Machine-learning estimates, not calculations

Compound & Symmetry & Case & Functional & Result \\
\hline
Pt & Fm-3m & In_Pt-V_Pt pair, fcc & ML-estimated r2SCAN & migration energy 1.64 eV \\
wurtzite GaN & - & Ru interstitial [+3] & ML-estimated r2SCAN & activation energy for migration 2.16 eV \\
Si3N4 & P63/m & interstitially diffusing Ag with charge +2, β-phase & surrogate HSE06 & migration enthalpy 0.2 eV \\
AlAs & F-43m & Sn migration by the interstitial mechanism, zinc-blende, charge +4 & ML-estimated r2SCAN & hopping barrier for long-range diffusion 2.12 eV \\